{"compound": "La₂CaSr₂N₄", "space_group": "C2/m", "method": "ML-HSE06 hybrid DFT", "estimated band gap [eV]": 0.9}
{"compound": "NdNaF₄", "space_group": "P3", "method": "ML-HSE06 hybrid DFT", "remark": "4f levels left out", "estimated band gap [eV]": 9.7}
{"compound": "Cu2V2W3CrO16", "space_group": "P1", "method": "ML-HSE06 hybrid DFT", "estimated band gap [eV]": 1.5}
{"compound": "C₈H₁₀BLiO₁₀", "space_group": "P1̄", "method": "ML-HSE06 hybrid DFT", "estimated band gap [eV]": 4.6}
{"compound": "BiLa₂K₄SbF₁₆", "space_group": "P1", "method": "ML-HSE06 hybrid DFT", "estimated band gap [eV]": 5.9}
{"compound": "RuMg₂RaH₈", "space_group": "P4₂/mmc", "method": "ML-HSE06 with spin-orbit coupling", "estimated band gap [eV]": 3.3}
{"compound": "ordered Ba₁.₅Sr₁.₅SF₃", "space_group": "R3̄", "method": "ML-HSE06 hybrid DFT", "estimated band gap [eV]": 0.6}
{"compound": "Na2PtHfS4", "space_group": "P2/m", "method": "ML-HSE06 hybrid DFT", "estimated band gap [eV]": 1.3}
{"compound": "H₂₈PtC₃₃N₁₀", "space_group": "Cmcm", "method": "ML-HSE06 hybrid DFT", "estimated band gap [eV]": 2.7}
{"compound": "Cr₂CoP₃PtO₁₅", "space_group": "C2/c", "method": "ML-HSE06 hybrid DFT", "estimated band gap [eV]": 0.4}
{"compound": "NpBaCl₆", "space_group": "R3̄", "method": "ML-HSE06 hybrid DFT", "estimated band gap [eV]": 3.5}
{"compound": "MnNaRb₂H₆", "space_group": "P3̄m1", "method": "ML-HSE06 hybrid DFT", "estimated band gap [eV]": 2.7}